Within ML-DFT (r2SCAN), the HfTi–amorphous Al2O3 interface, with 7 O/nm² at the interface (remark: a learned potential made the glass; this method failed a lab check) is found to have an effective gate work function φm,eff of 3.5 eV.